{"formula": "Sr2AlSbO6", "sg": "C2/m, no. 12", "xc": "ML-r2SCAN+U and HSE06", "highest polar longitudinal frequency [cm-1]": 801}